crystal; space group; functional; result
Rh4CaZn; P4/mmm; ML-r2SCAN; wavelength (dip in reflectance) 484 nm
Al10Cu3Ni6Sn2Pt9; P-4m2; ML-r2SCAN; lowest plasmon 18.1 eV